| crystal | symmetry | functional | result |
|---|---|---|---|
| CaHfNiIr | F-43m | ML-DFT-r2SCAN | modulus of elasticity in shear 40.9 GPa |
| Fe5Te2Rh3W6 | P2/m | ML-DFT-r2SCAN | formation energy 0.04 eV atom⁻¹ |